Rough figures, taken from calculations and perturbed at random.

The value we adopt for the approximate DFT-r2SCAN migration barrier in the (0 0 1) plane of Ti migration by the interstitial mechanism in WSe2 (P63/mmc, bulk 2H, charge +2, unpaired electrons: 2) (remark: r2SCAN's barrier changed by -0.13 eV from the smaller supercell to the larger, so it may not be converged in the cell's size) is 1.6 eV.
For the Eb (positive means attraction) for Cl_Se⁺ + N_Se⁻ ⇌ (Cl_Se–N_Se)⁰ of N_Se-Cl_Se in 2H-tungsten diselenide, approximate DFT-HSE06 yields about 0.47 eV.
We report the approximate r2SCAN (VASP, relaxed) E_seg (bulk → site) for the Se-for-Si substitution in layer 3 of a-Ti0.33(Si,Ge)0.67/Si0.5Ge0.5 interface sample 3 (site 1, NN: 1 Ge + 3 Si) as about -0.40 eV.
As for V_Al-Si_Al in rhombohedral lanthanum aluminate (remark: the host may rearrange around Si_Al–v_Al(0)), the metastable Ec − ε(-/0) with approximate DFT-HSE06 comes out at 4.54 eV.
If you need the Ec − ε(0/3+) for Sc_Si-B_C in 4H-silicon carbide (P63mc) (remark: B_C–Sc_Si(+3) can rearrange into a lower defect; B_C–Sc_Si(+3) has rearranged away from the named sites; B_C–Sc_Si can rearrange into a lower defect), approximate DFT-HSE06 gives 2.86 eV.
When Hf_Al-F_O in rhombohedral perovskite lanthanum aluminate is treated with approximate DFT-HSE06, the Eb (positive means attraction) for neutral defects is about -0.23 eV.
Approximate DFT-HSE06 | a complex of hydrogen at an interstitial site and vanadium replacing silicon in 4H-silicon carbide | Ec − ε(-/0) | about 1.13 eV
Evaluating the Eb (positive means attraction) for Al_Sc⁰ + H_i⁻ ⇌ (Al_Sc–H_i)⁻ for H_i-Al_Sc in cubic scandium oxide (remark: Al_Sc–H_i(-1) is lower with its parts further apart) with approximate PBE0 gives 0.11 eV.
For reference, the approximate DFT-r2SCAN lowest energy found at a separation of 4.47 Å relative to the nearest-neighbor pair (charge state -2) for Hf_Zr-C_O in monoclinic zirconia is -0.1 eV.
For Sc on Hf's site next to Sc on Hf's site in HfO2 (Pca21), we find the approximate DFT-r2SCAN metastable ε(2-/-) − Ev to be 0.22 eV.
With exchange and correlation described by approximate DFT-r2SCAN, the Q (diffusion) for aluminum-vacancy-assisted migration of aluminum-site zirconium in Al (aluminum) (Fm-3m, fcc) is 1.88 eV.
